- PbO (F-43m): ML-r²SCAN upper limit of the phonon spectrum 493 cm⁻¹
- YIn (Pm3̄m, no. 221): ML-r²SCAN upper limit of the phonon spectrum 167 cm⁻¹